# ML estimates for real and hypothetical materials (not calculations)

InSr2MoN2 (P42/mnm) | ML-r2SCAN | maximum on-site magnetic moment 0.13 μ_B
monoclinic Rb3Ni2SbO6 (C2/m) | ML-r2SCAN | maximum on-site magnetic moment 1.7 μ_B